Estimates, from a fitted model

# ML-estimated fusion temperature [kelvin]; ML-estimated bulk modulus [GPa]; ML-estimated Vickers hardness [GPa]; ML-estimated Debye temperature [K]; ML-estimated thermal conductivity λ [W/(m K)]
Gd₃BO₆: 2237 150 8.3 395 2.65
Sc₅Au₂: 1557 90 3.36 249 2.23
Er₄Sb₃: 2189 75 3.29 216 3.05
TbHf₂Pd₃: 1804 130 3.93 218 13.4
Y3O4 (I-43d): 2723 150 8.2 484 10.8
Ho₂₆Ru₈Mg₉ (P4/mbm, #127): 1134 60 2.83 210 1.82
Eu5Br6Cl4: 1059 35 0.89 184 1.02
Bi2V2O5 (P21/c): 1558 110 5.3 312 2.27